All values below are estimates from a machine-learned model of what the named method would give, not calculations or measurements. Some random noise has been added.

The entry for cobalt(0001) on SrO-ended strontium titanate (001) with S at an areal density of 4.0 nm^-2 trapped beneath the film (remark: not checked against measurements) records the estimated r²SCAN relaxed work of separation (impurity left on the energetically preferred surface) as 0.39 J m-2.
In this work, the relaxed work of separation (impurity left on the energetically preferred surface) for silver(001) in contact with quartz-type silica(0001) across an interface containing an amount of S equivalent to 3/4 ML (remark: this method failed a lab check: a work of adhesion's change between two substrates) at the estimated r2SCAN+rVV10 level is 0.2 J m-2.
[estimated r2SCAN+rVV10] The relaxed interfacial work of separation for the gold(001)/ruthenium monosilicide (110) junction incorporating B at 0.67 monolayer coverage (remark: this method has passed no lab check, and failed one on pairs that react) is 2.50 J m-2.
For the relaxed adhesion energy (work per area to split the interface, minimized over which surface keeps the impurity) for the zinc(0001)/niobium monoboride (111) boundary decorated with Cl at a coverage of 0.14 ML (remark: this method has passed no lab check, and failed one on pairs that react), the estimated r2SCAN+rVV10 value is 1.8 J m-2.
Estimated r²SCAN | the niobium(110)/N-ended ditantalum nitride (-12-11) junction incorporating Ti at a dose of 7.8e14 cm^-2 (remark: not checked against measurements) | relaxed separation work (lower of the values for leaving the impurity on the film or on the substrate) | 3.48 J m-2
For a system consisting of an overlayer of nickel(001) on corundum-type alumina(11-20) with Mg at a coverage of 0.58 ML at the buried interface (remark: this method failed a lab check: a work of adhesion's change between two substrates), the estimated r2SCAN+rVV10 interfacial work of separation (both surfaces relaxed, impurity retained by the one that binds it more strongly) is about 1.4 J m-2.
Estimated r²SCAN predicts the interfacial work of separation (both surfaces relaxed, impurity retained by the one that binds it more strongly) for the nickel(111)-on-hafnium silicate (100) interface carrying N at 7.7 atoms per nm² (remark: not checked against measurements) to be about 0.6 J m-2.
